Surrogate-model predictions for known or invented materials.

Calculations on amorphous Sr oxynitride with 40% N with ML-r2SCAN+rVV10 (remark: a learned potential made the glass) yield a Young's modulus of 40.8 GPa.